Estimated by a model fitted to DFT

| crystal | method | remark | result |
|---|---|---|---|
| tetragonal Hf2Si(101) grown on orthorhombic Na2PtO2(011) | ML-predicted r²SCAN+rVV10 | this method failed a lab check: work of separation | interface separation energy 1.5 J m⁻² |
| cubic Nb3Al2C(110) grown on cubic ScPt(110) | ML-predicted r²SCAN+rVV10 | - | interface separation energy 3.2 J m⁻² |
| Ca(001) on Si-ended RuSi(111) (caesium chloride structure) | ML-predicted r²SCAN+rVV10 | this method has passed no lab check, and failed one on pairs that react | work of interfacial separation per unit area 2.9 J m⁻² |
| P-3m1 CaZn2P2(10-11) on I4/mmm K2HgO2(001) | ML-predicted r²SCAN+rVV10 | - | interface separation energy 0.5 J m⁻² |
| monoclinic Sr2Ru3O10(100) grown on face-centered cubic Al(110) | ML-predicted r²SCAN+rVV10 | - | interface separation energy 2.7 J m⁻² |
| tetragonal Ni3P(110) grown on L12 NbRh3(110) | ML-predicted r²SCAN+rVV10 | - | interface separation energy 3.5 J m⁻² |
| orthorhombic NbB(010) grown on tetragonal TiAl3(112) | ML-predicted r²SCAN+rVV10 | - | interface separation energy 3.9 J m⁻² |
| β-Li3Sb(111) grown on rhombohedral InBO3(10-14) | ML-predicted r²SCAN+rVV10 | - | interface separation energy 1.3 J m⁻² |
| cubic TaIr3(110) grown on cubic CdTe(110) | ML-predicted r²SCAN+rVV10 | this method failed a lab check: work of separation | interface separation energy 2.2 J m⁻² |
| orthorhombic CuSe2(010) grown on FeB-type TiB(001) | ML-predicted r²SCAN+rVV10 | - | interface separation energy 3.3 J m⁻² |
| Pt(111)/ZrC(001) (rock salt structure) | ML-predicted r²SCAN+rVV10 | this method has passed no lab check, and failed one on pairs that react | work of interfacial separation per unit area 3.4 J m⁻² |
| Ta(110)/MoO2(010) (tugarinovite structure) | ML-predicted r²SCAN+rVV10 | this method has passed no lab check, and failed one on pairs that react | work of interfacial separation per unit area 3.9 J m⁻² |
| Pbam Y4C5(100) on Pnma PtSi(100) | ML-predicted r²SCAN+rVV10 | - | interface separation energy 2.5 J m⁻² |
| trigonal CaMg2Sb2(0001) grown on rhombohedral Ge4As2Te7(0001) | ML-predicted r²SCAN+rVV10 | - | interface separation energy 0.5 J m⁻² |
| chalcopyrite AgGaTe2(101) grown on tetragonal ZnF2(100) | ML-predicted r²SCAN+rVV10 | - | interface separation energy 0.3 J m⁻² |
| γ-Ca2GeO4(100) grown on tetragonal Sr4P2O(110) | ML-predicted r²SCAN+rVV10 | - | interface separation energy 1 J m⁻² |